pretty sure the ML-estimated fundamental gap of RbLaS1.8Sn0.2 is 2.61 eV

pretty sure the ML-estimated fundamental gap of Na2Fe3Bi3O10 is 1.84 eV